formula & space group & system & theory & surface energy [J/m^2] \\
\hline
RhSn$_{15}$Se$_{32}$ & #79 & (211) slab & ML-r²SCAN & 0.29 \\
Mg$_{2}$YGeN & #123 & (110) slab & ML-GGA-PBEsol & 1.23 \\
HfMg2ZrGa4As8 & P-1 & (10-2) surface & ML-r²SCAN+rVV10 & 0.78 \\
Ga$_{2}$W & #12 & (010) slab & ML-GGA-PBEsol & 1.58 \\
Mg3Co3In4 & Im-3m & (211) surface & ML-r²SCAN & 0.96 \\
CaSiSb$_{2}$ & #122 & (116) slab & ML-r²SCAN & 0.43 \\
AuSn$_{7}$Pd$_{4}$ & #1 & ($\bar{3}$11) slab & ML-r²SCAN+rVV10 & 0.96 \\
SnCaGeTe$_{4}$ & #82 & (103) slab & ML-r²SCAN & 0.19 \\
Rh$_{7}$Er$_{4}$Sb$_{6}$ & #229 & (110) slab & ML-r²SCAN & 1.22 \\
Ag$_{4}$S$_{3}$ & #194 & (10$\bar{1}$0) slab & ML-GGA-PBEsol & 0.27 \\
V$_{2}$Yb$_{2}$O$_{7}$ & #225 & (110) slab & ML-r²SCAN & 1.04 \\
ordered Sn$_{0.5}$Si$_{0.5}$O$_{2}$ & #113 & (100) slab & ML-r²SCAN+rVV10 & 1.37 \\
triclinic CaGe$_{2}$O$_{5}$ & - & (100) slab & ML-r²SCAN & 0.93 \\
Be$_{3}$Co & #71 & (011) slab & ML-r²SCAN & 2.58 \\
LiCdInTe3 & Cm & (51-2) surface & ML-r²SCAN+rVV10 & 0.41 \\
Ti3PtSi3 & C2/m & (113) surface & ML-r²SCAN & 1.80 \\